According to ML-r2SCAN, Y2Te5(001) surface in C2/m has a surface energy per unit area of 0.12 J/m2.
According to ML-r2SCAN+U+rVV10, Cs3VMo2(SO4)6 in P-3 has a m_h of 17.4 m₀.
At the ML-r2SCAN+rVV10 with HSE06 band edges level, palladium sulfide (001) with a Ba3In2O6(001) overlayer shows a valence-band offset (Ba3In2O6 minus PdS) of -0.74 eV.
According to ML-r2SCAN+rVV10, Ba3SmInS6 in R-3c has an elastic shear modulus of 30.9 GPa.
At the ML-r2SCAN level, KBi2F7(100) surface in C2 shows a surface energy per unit area of 0.32 J/m2.
According to ML-r2SCAN, a-Ge–Ta–O (21.5 at.% Ge, 10.1 at.% Ta and 68.4 at.% O) (remark: a learned potential made the glass) has a predicted gap with tail states of 3.87 eV.
According to ML-r2SCAN, AlAs3O9 in Cc has a static relative permittivity of 6.7.
At the ML model of the study of a defect (r2SCAN+rVV10, against HSE06's band edges, with one trapped carrier's self-interaction removed) level, Sn-site Si (Si(Sn)) in tin(IV) sulfide in P6_3mc (remark: further charges may be stable) shows a ΔH_f of the defect at E_F = E_VBM + E_g/2 in its most favorable growth limit of 0.59 eV.
At the ML-r2SCAN level, ZrMnCuSi10W6 in R3m shows an elastic shear modulus of 142 GPa.
At the ML-r2SCAN+rVV10 with HSE06 band edges level, 1L-MoSSe (Se side down) supported on titanium diselenide (remark: this method failed a lab check) shows a barrier height Φ_Bn of 1.67 eV.
At the ML-r2SCAN level, a dilute Y solute in Cr in Im-3m shows a solution enthalpy referenced to the pure solute element of 3.23 eV.
According to ML-r2SCAN, the (110) surface of LiDy2Si2 in P4/mbm has an E_vac − E_F of 2.96 eV.
At the ML model of the study of a defect (r2SCAN+rVV10, against HSE06's band edges, with one trapped carrier's self-interaction removed) level, Se-site As (As(Se)) in Sr3SnSe4 in Cmmm (remark: further charges may be stable) shows a ΔH_f of the defect at E_F = E_VBM + E_g/2 in its most favorable growth limit of 0.78 eV.
At the ML-r2SCAN+rVV10, quasi-harmonic to first order level, K2PdS2 in Cmcm shows a mean linear thermal expansion coefficient at 300 K from r2SCAN of 21.2 ppm/°C.
According to ML-r2SCAN+rVV10, a-GeSbTe (atomic ratio Ge:Sb:Te = 5:35:60) (remark: a learned potential made the glass) has a volumetric mass density of 5.81 g/cc.
At the ML-r2SCAN level, the (010) surface of Zr3GeO in Cmcm shows a surface energy per unit area of 1.63 J/m2.
According to ML-r2SCAN, a-Al2O3 with an AlPd metal gate (remark: a learned potential made the glass) has an unrelaxed W_sep of 1.39 J/m2.
At the ML-r2SCAN+rVV10 with HSE06 band edges level, the titanium(0001)/InSiTe3(0001) contact (remark: this method failed a lab check) shows a barrier height Φ_Bn of 0.11 eV.
According to ML-HSE06, TeH2SeBr2O6 in P2_12_12_1 has a predicted energy gap of 4.40 eV.
At the ML-r2SCAN, quasi-harmonic to first order level, Ca6LaSn4TeRhO20 in P312 shows a mean linear thermal expansion coefficient at 300 K from r2SCAN of 7.8 ppm/°C.
At the ML-r2SCAN+rVV10 level, sodium(110)/barium sulfate (001) (baryte type) (remark: this method failed a lab check) shows an interfacial work of separation of 0.30 J/m2.
According to ML-HSE06 + spin-orbit coupling, the Al0.875In0.125N–Al0.75In0.25N heterointerface grown on GaN(0001) (remark: this method failed a lab check) has a conduction-band offset (In0.25Al0.75N minus In0.125Al0.875N) of -0.58 eV.
According to ML-r2SCAN+rVV10 with HSE06 band edges, Bi(0001) on La-ended La2SiO5(010) (X1 oxyorthosilicate structure) has a barrier height Φ_Bn of 2.87 eV.
According to ML-HSE06, Hg3WO6 in P2/m has a high-frequency dielectric constant ε_∞ of 4.82.